Machine-learning estimates, not calculations

ML-predicted HSE06 gives one Sn atom in place of a host Si atom in the first coordination shell of Au on the Si sublattice in 3C-SiC (remark: shallow levels aren't counted) a transition level for +1/0 relative to the VBM of 0.13 eV.
ML-HSE06 gives the Lu_Hf-Sr_Hf complex in Hf0.5Zr0.5O2 in hafnia's polar orthorhombic form, with Hf and Zr in alternate (001) planes (remark: shallow levels aren't counted) an energy of the 0/-1 transition above the valence band top of 0.9 eV.
estimated HSE06 gives the nearest-neighbour pair of substitutional Fe on the Ce site and a single Na interstitial in fluorite CeO2 (remark: shallow levels aren't counted) a ε(+1/0) above the valence band maximum of 1.46 eV.
estimated HSE06 gives a single F atom replacing P as a nearest neighbour of the Sn-on-In substitution in zinc-blende InP (remark: shallow levels aren't counted) a transition level for 0/-1 relative to the VBM of 1.32 eV.
estimated HSE06 predicts that the O_S-N_i complex in bulk 2H-MoS2 (remark: shallow levels aren't counted) has a transition level above valence band (+1/0) of 0.68 eV.
ML-HSE06 gives Y on the Ga site beside substitutional Cd on the Ga sublattice in wurtzite GaN (P63mc) (remark: shallow levels aren't counted) a thermodynamic 0/-1 level above the valence band of 0.5 eV.
surrogate HSE06 predicts that substitutional Sc on the Ti site and Ta substituting for Ti on neighbouring sites in anatase TiO2 (remark: shallow levels aren't counted) has a position of the +1/0 level above the VBM of 0.75 eV.
ML-predicted HSE06 predicts that a complex of Ga substituting for O and a Hf_Al substitution in rhombohedral LaAlO3 (remark: shallow levels aren't counted) has a (+6/+4) level measured from the valence band maximum of 1.76 eV.